| formula | symmetry | case | functional | remark | result |
|---|---|---|---|---|---|
| Mg2SNd | Fm-3m, No. 225 | - | ML-r2SCAN+rVV10 | 4f levels left out | predicted energy gap 0.00 eV |
| ZnAlPS | R3m, No. 160 | S vacancy | ML-DD-RSH-CAM | further charges may be stable | acceptor ionization energy (0/−1) 2.72 eV |
| a-Te37In33Ge30 | - | - | ML-r2SCAN+rVV10 | a learned potential made the glass | Young's modulus of elasticity 37.2 GPa |
| SrGaAlTe4 | P4/nbm | As on Te's site | ML-HSE06 hybrid DFT | further charges may be stable | acceptor ionization energy (0/−1) 0.57 eV |